* Au₈Cu₂Al (space group C2/m): ML-r2SCAN reflectivity (650 nm) 80.1 %